Predictions of a model fitted to DFT for known or invented materials

ML-r2SCAN+rVV10 gives AlSiON glass (33.4 at.% Al, 10.5 at.% Si, 25.8 at.% O and 30.3 at.% N) (remark: a learned potential made the glass) a Young's modulus of 200 GPa.

ML-r2SCAN+rVV10 gives lead lanthanum oxide glass (La/(Pb+La) = 0.47) (remark: a learned potential made the glass) a Young's modulus of 43.4 GPa.

ML-r2SCAN+rVV10 predicts that silicon lanthanum aluminum boron oxide glass (La/(Si+La+Al+B) = 0.31, Al/(Si+La+Al+B) = 0.18, B/(Si+La+Al+B) = 0.16) (remark: a learned potential made the glass) has a Young's modulus of 73 GPa.

ML-r2SCAN+rVV10 gives tin niobium calcium oxide glass (Nb/(Sn+Nb+Ca) = 0.42, Ca/(Sn+Nb+Ca) = 0.04) (remark: a learned potential made the glass) a Young's modulus of 100 GPa.

ML-r2SCAN+rVV10 gives LaSiHfON glass (22.9 at.% La, 10.5 at.% Si, 6.8 at.% Hf, 41.2 at.% O and 18.5 at.% N) (remark: a learned potential made the glass) a Young's modulus of 92 GPa.

ML-r2SCAN+rVV10 predicts that silicon germanium aluminum phosphorus oxide glass (Ge/(Si+Ge+Al+P) = 0.26, Al/(Si+Ge+Al+P) = 0.25, P/(Si+Ge+Al+P) = 0.08) (remark: a learned potential made the glass) has a Young's modulus of 64 GPa.

ML-r2SCAN+rVV10 predicts that lanthanum zirconium boron oxide glass (Zr/(La+Zr+B) = 0.12, B/(La+Zr+B) = 0.09) (remark: a learned potential made the glass) has a Young's modulus of 82 GPa.

ML-r2SCAN+rVV10 gives SiMgON glass (32 at.% Si, 8 at.% Mg, 36 at.% O and 24 at.% N) (remark: a learned potential made the glass) a Young's modulus of 140 GPa.

ML-r2SCAN+rVV10 gives tellurium niobium titanium tantalum oxide glass (Nb/(Te+Nb+Ti+Ta) = 0.22, Ti/(Te+Nb+Ti+Ta) = 0.14, Ta/(Te+Nb+Ti+Ta) = 0.09) (remark: a learned potential made the glass) a Young's modulus of 61 GPa.

ML-r2SCAN+rVV10 gives niobium silicon magnesium hafnium oxide glass (Si/(Nb+Si+Mg+Hf) = 0.29, Mg/(Nb+Si+Mg+Hf) = 0.26, Hf/(Nb+Si+Mg+Hf) = 0.13) (remark: a learned potential made the glass) a Young's modulus of 91 GPa.

ML-r2SCAN predicts that non-crystalline Fe–Y–B (76 at.% Fe, 16 at.% Y and 8 at.% B) (remark: a learned potential made the glass; the modulus is about 15% above a fully relaxed glass's) has a Young's modulus of 98 GPa.

ML-r2SCAN predicts that non-crystalline Co–Fe–P–C (44 at.% Co, 34 at.% Fe, 12 at.% P and 10 at.% C) (remark: a learned potential made the glass; the modulus is about 15% above a fully relaxed glass's) has a Young's modulus of 160 GPa.

ML-r2SCAN+rVV10 gives Si0.754C0.246:H glass (35 at.% H, density 1.908 g/cm³) (remark: a learned potential made the glass) a Young's modulus of 69 GPa.

ML-r2SCAN+rVV10 predicts that amorphous Cu56La33Si11 oxide (remark: a learned potential made the glass) has a Young's modulus of 75 GPa.

ML-r2SCAN+rVV10 predicts that non-crystalline La–Sn–Ge (74 at.% La, 9 at.% Sn and 17 at.% Ge) (remark: a learned potential made the glass) has a Young's modulus of 36.6 GPa.

ML-r2SCAN+rVV10 gives Ge-Hf-O glass (cation ratio Ge:Hf = 81:19) (remark: a learned potential made the glass) a Young's modulus of 58 GPa.

ML-r2SCAN+rVV10 predicts that GeSb glass (atomic ratio Ge:Sb = 75:25) (remark: a learned potential made the glass) has a Young's modulus of 59 GPa.

ML-r2SCAN+rVV10 gives SiYBON glass (15.7 at.% Si, 15.3 at.% Y, 10.4 at.% B, 35.7 at.% O and 22.8 at.% N) (remark: a learned potential made the glass) a Young's modulus of 108 GPa.

ML-r2SCAN gives non-crystalline Fe–Hf (87 at.% Fe and 13 at.% Hf) (remark: a learned potential made the glass; the modulus is about 15% above a fully relaxed glass's) a Young's modulus of 137 GPa.

ML-r2SCAN+rVV10 gives AlLaSiHfON glass (23.5 at.% Al, 13.4 at.% La, 2.9 at.% Si, 2.1 at.% Hf, 43.6 at.% O and 14.5 at.% N) (remark: a learned potential made the glass) a Young's modulus of 114 GPa.

ML-r2SCAN+rVV10 gives Co–Si–C glass (32 at.% Co, 59 at.% Si and 9 at.% C, density 2.559 g/cm³) (remark: a learned potential made the glass) a Young's modulus of 179 GPa.

ML-r2SCAN+rVV10 predicts that silicon magnesium tin zinc oxide glass (Mg/(Si+Mg+Sn+Zn) = 0.16, Sn/(Si+Mg+Sn+Zn) = 0.12, Zn/(Si+Mg+Sn+Zn) = 0.09) (remark: a learned potential made the glass) has a Young's modulus of 79 GPa.

ML-r2SCAN+rVV10 predicts that HfYZrSiON glass (18.6 at.% Hf, 9.1 at.% Y, 6.6 at.% Zr, 2.2 at.% Si, 53.3 at.% O and 10.2 at.% N) (remark: a learned potential made the glass) has a Young's modulus of 137 GPa.

ML-r2SCAN+rVV10 gives B0.629C0.258N0.113:H glass (3 at.% H, density 2.337 g/cm³) (remark: a learned potential made the glass) a Young's modulus of 290 GPa.